Estimated by a model fitted to DFT

Task: estimate the estimated r2SCAN+rVV10 result for hexagonal Pt₂Ge(11-21) on a cubic VH₂(111) substrate.
Answer: separation work 2.3 J/m^2

Q: What does estimated r2SCAN+rVV10 give for rhombohedral Bi₄Se₃(0001) on a cubic HfRu(100) substrate?
A: The separation work is 2.9 J/m^2.

Task: estimate the estimated r2SCAN+rVV10 result for fcc Co(100) on an α-Al(100) substrate.
Answer: separation work 4.3 J/m^2

Q: What does estimated r2SCAN+rVV10 give for tetragonal TaTe₄(100) on an orthorhombic CaBr₂(010) substrate (remark: this method failed a lab check: work of separation)?
A: The separation work is 0.2 J/m^2.

Q: What does estimated r2SCAN+rVV10 give for cubic Laves phase HfMo₂(100) on a hexagonal Ta₂AlC(0001) substrate?
A: The separation work is 5 J/m^2.

Q: What does estimated r2SCAN+rVV10 give for monoclinic HfTe₃(001) on an orthorhombic YGe₃(010) substrate?
A: The separation work is 1.7 J/m^2.

Task: estimate the estimated r2SCAN+rVV10 result for trigonal ZrSe₂(0001) on a monoclinic Y₂Si₂O₇(110) substrate.
Answer: separation work 0.4 J/m^2

Task: estimate the estimated r2SCAN+rVV10 result for Hf(0001) on MoO2(100) (tugarinovite structure) (remark: this method has passed no lab check, and failed one on pairs that react).
Answer: ideal work of separation (W_sep) 3.8 J/m^2

Q: What does estimated r2SCAN+rVV10 give for the NaTaO₃(120)–Ni(001) interface (remark: this method failed a lab check: a work of adhesion's change between two substrates)?
A: The ideal work of separation (W_sep) is 1.3 J/m^2.

Q: What does estimated r2SCAN+rVV10 give for hexagonal Mg(10-11) on a cubic BN(110) substrate (remark: this method failed a lab check: work of separation)?
A: The separation work is 1 J/m^2.

Task: estimate the estimated r2SCAN+rVV10 result for cubic RuAl(110) on a NaTl-type LiGa(100) substrate.
Answer: separation work 2.6 J/m^2

Q: What does estimated r2SCAN+rVV10 give for rhombohedral KYS₂(0001) on an orthorhombic Cs₂Se₃(110) substrate?
A: The separation work is 0.5 J/m^2.

Task: estimate the estimated r2SCAN+rVV10 result for hexagonal Ru(10-11) on an orthorhombic BaI₂(100) substrate (remark: this method failed a lab check: work of separation).
Answer: separation work 0.9 J/m^2

Q: What does estimated r2SCAN+rVV10 give for Fm-3m Co2MnSi(111) on Fm-3m Na2S(111) (remark: this method failed a lab check: work of separation)?
A: The separation work is 0.8 J/m^2.

Task: estimate the estimated r2SCAN+rVV10 result for rhombohedral NaRhO₂(0001) on a hexagonal WS₂(0001) substrate.
Answer: separation work 0.7 J/m^2

Q: What does estimated r2SCAN+rVV10 give for tetragonal SrS₂(100) on a hexagonal AlN(10-10) substrate?
A: The separation work is 0.9 J/m^2.

Task: estimate the estimated r2SCAN+rVV10 result for rhombohedral Ni₃C(01-12) on a cubic BN(111)A substrate (remark: this method failed a lab check: work of separation).
Answer: separation work 3.2 J/m^2

Task: estimate the estimated r2SCAN+rVV10 result for Fm-3m Fe3Si(111) on I4/mmm Sr4As2O(001) (remark: this method failed a lab check: work of separation).
Answer: separation work 1.7 J/m^2

Q: What does estimated r2SCAN+rVV10 give for Pm-3m SrTiO3(100) on F-43m ScAuSn(100)?
A: The separation work is 1.3 J/m^2.

Q: What does estimated r2SCAN+rVV10 give for hexagonal MoC(11-20) on a columbite CaNb₂O₆(100) substrate (remark: this method failed a lab check: work of separation)?
A: The separation work is 1.4 J/m^2.

Q: What does estimated r2SCAN+rVV10 give for cubic ScSe(100) on an orthorhombic Cs₂Se₃(010) substrate (remark: this method failed a lab check: work of separation)?
A: The separation work is 0.6 J/m^2.

Q: What does estimated r2SCAN+rVV10 give for Pm-3m LaB6(111) on I-42d CuInSe2(103) (remark: this method failed a lab check: work of separation)?
A: The separation work is 1 J/m^2.

Task: estimate the estimated r2SCAN+rVV10 result for B₂₇-TiB(101) on a hexagonal MgTe(10-10) substrate (remark: this method failed a lab check: work of separation).
Answer: separation work 1.8 J/m^2

Q: What does estimated r2SCAN+rVV10 give for P4/mmm TiAlN2(001) [rock salt (100)] on P4/mmm MnPd(101)?
A: The separation work is 2.1 J/m^2.

Q: What does estimated r2SCAN+rVV10 give for fcc Au(100) on a tetragonal Ni₃P(110) substrate?
A: The separation work is 2.6 J/m^2.

Task: estimate the estimated r2SCAN+rVV10 result for P4/nmm LaSF(001) on Fd-3m MgAl2O4(100).
Answer: separation work 2 J/m^2

Q: What does estimated r2SCAN+rVV10 give for cubic SrTl(110) on a cubic SrSe(100) substrate (remark: this method failed a lab check: work of separation)?
A: The separation work is 0.5 J/m^2.

Q: What does estimated r2SCAN+rVV10 give for tetragonal CuGaSe₂(110) on an orthorhombic Sb₂S₃(100) substrate?
A: The separation work is 0.3 J/m^2.

Q: What does estimated r2SCAN+rVV10 give for cubic ZrRh₃(110) on a cubic V₃Sn(110) substrate?
A: The separation work is 6.2 J/m^2.

Task: estimate the estimated r2SCAN+rVV10 result for fcc Pt(110) on an orthorhombic InGaN₂(100) [wurtzite (11-20)] substrate (remark: this method failed a lab check: work of separation).
Answer: separation work 2.8 J/m^2

Q: What does estimated r2SCAN+rVV10 give for TaN(10-10) [P-6m2] on a cubic KMgF₃(100) substrate (remark: this method failed a lab check: work of separation)?
A: The separation work is 1.1 J/m^2.

Task: estimate the estimated r2SCAN+rVV10 result for P63/mmc Co(10-11) on R-3 ZnPdF6(0001) (remark: this method failed a lab check: work of separation).
Answer: separation work 2.8 J/m^2